formula; symmetry; case; functional; remark; result
LiIn2Al3S8; Imm2; -; ML-r2SCAN+rVV10; -; mh 1.12 m_e
nitrogen in nickel at 850 K; -; -; ML-r²SCAN; -; free energy of solute segregation to grain boundaries -0.80 eV
KBaYB6O12; R3; -; ML-r²SCAN; -; electronic part of the relative permittivity (εel) 2.58
a-SiO2/(Ca,Sn)Ox/a-HfO2 (Ca:Sn = 75:25 in the interlayer); -; -; ML-r²SCAN; "a learned potential made the glass; this method failed a lab check; the HfO2 is largely crystalline"; gate threshold voltage shift -0.691 V
C4H12AlN; P21/c; at 300 K; ML-r2SCAN+rVV10; -; phonon thermal conductivity of the isotopically pure crystal 1.51 W m-1 K-1
In0.1875Al0.0625Ga0.75Sb/Al0.75Ga0.25As0.625Sb0.375 on AlAs0.5625Sb0.4375(001); -; -; ML-HSE06 + SOC; this method failed a lab check; ΔEc (Al0.75Ga0.25As0.625Sb0.375 relative to In0.1875Al0.0625Ga0.75Sb) 0.14 eV
bilayer TaCoTe4; -; -; ML-r2SCAN+rVV10; this method failed a lab check; work of separation 0.357 J m-2
SrZn2P2(10-11) on top of RbBr(100); -; -; ML-r2SCAN+rVV10; this method failed a lab check; work of separation 0.38 J m-2
Ca2P2S6; P21/c; -; ML-HSE06; -; electronic part of the relative permittivity (εel) 4.70
Ti7B5S4; P-6; -; ML-r2SCAN+rVV10; -; bulk modulus B 187 GPa
Bi(0001)/Si-ended X1 oxyorthosilicate-type La2SiO5(010); -; -; ML-r2SCAN+rVV10 with HSE06 band edges; -; electron barrier height 2.64 eV
Sr2RhCu2; Immm; -; ML-r²SCAN; -; predicted VBM–CBM gap 0.00 eV
MoGeO4; P2/c; -; ML-r2SCAN, quasi-harmonic to first order; -; r²SCAN orientation-averaged coefficient of linear thermal expansion at 300 K 5.1 10⁻⁶/K
CuIn3P2S2; Fmm2; temperature: 300; ML-r²SCAN; -; isotope-pure κph at T = 300 K, averaged over directions (BTE, r2SCAN) 9.2 W m-1 K-1
La2N; P-3m1; -; ML-r²SCAN; -; bulk resistivity at room temperature 80 μΩ·cm
Cu2O(110) with a BaF2(111) overlayer; -; -; ML-r2SCAN+rVV10 with HSE06 band edges; -; ΔEv (BaF2 relative to Cu2O) -4.69 eV
Nb; -; platinum dissolved at low concentration; ML-r²SCAN; -; E_sol relative to the pure solute element -1.91 eV
Li3P; P63/mmc; temperature: 300; ML-r2SCAN+D4; -; isotope-pure κph at T = 300 K, averaged over directions (BTE, r2SCAN) 3.7 W m-1 K-1
junction between AlAsP (81.25% P) and In0.0625Ga0.9375P0.6875Sb0.3125, pseudomorphic on GaAs(001); -; -; ML-HSE06 + SOC; this method failed a lab check; ΔEc (In0.0625Ga0.9375P0.6875Sb0.3125 relative to AlAs0.1875P0.8125) 0.62 eV
Ca11MnPb3Br30; R-3m; -; ML-r2SCAN+U+rVV10; -; mh 3.4 m_e
amorphous Si41Ti34La25 oxide; -; -; ML-r²SCAN; a learned potential made the glass; per-atom formation energy -3.19 eV per atom
iron-scandium-boron metallic glass (42 at.% Fe, 27 at.% Sc and 31 at.% B); -; -; ML-r²SCAN; "a learned potential made the glass; the modulus is about 15% above a fully relaxed glass's"; Young's modulus of elasticity 132 GPa
GeSe monolayer in contact with CoSi2(111); -; -; ML-r2SCAN+rVV10 with HSE06 band edges; this method failed a lab check; electron barrier height 1.16 eV
Ca2Pt8P; Amm2; (231) surface; ML-r²SCAN; -; work function φ 4.58 eV
P-4m2 CdZnTe2(100) [zincblende (110)] on I-43m Ca4Al6O13(100); -; -; ML-r2SCAN+rVV10 with HSE06 band edges; -; ΔEv (CdZnTe2 relative to Ca4Al6O13) 2.23 eV
junction between CaZrO3 and NaTa0.25Nb0.75O3, pseudomorphic on KTaO3(001); -; -; an ML model of a dielectric-dependent hybrid + SOC; this method failed a lab check; ΔEc (NaTa0.25Nb0.75O3 relative to CaZrO3) -2.41 eV
Au2Zn3; P-3m1; (01-11) surface; ML-RPBE; -; H adsorption energy (RPBE) 0.38 eV
Bi2ZnSe4; R-3m; (0001) surface; ML-r2SCAN+rVV10; -; surface formation energy 0.13 J m-2
Rh(001)/Al-ended 211 MAX-type Ta2AlC(0001); -; -; ML-r2SCAN+rVV10; this method failed a lab check; work of separation 5.51 J m-2
MgSe; Pnma; antisite magnesium on the selenium sublattice; ML-HSE06; further charges may be stable; (-/0) level relative to the valence band maximum 3.14 eV
ZrAg on an AlGaN2(000-1) substrate; -; -; ML-r²SCAN; -; specific interfacial energy 0.34 J m-2
Ru5Ir; P-62m; (10-10) surface; ML-r²SCAN; -; oxygen adsorption energy calculated with the r²SCAN functional -0.70 eV